Estimates, from a fitted model

Columns: ML-estimated atomic volume [Å^3]; ML-estimated shear modulus [gigapascals]
Ba12SH4C18, 20.7 17.4
Na2ZrSeO3F4, 14.06 23.2
Au2SbH9Ge2S3V2, 14.18 16.0
Rb3BN2, 22.9 9.7
SrCaV2O7, 14.03 33.3
P21/c NaCdP2H5C2O6, 10.91 15.9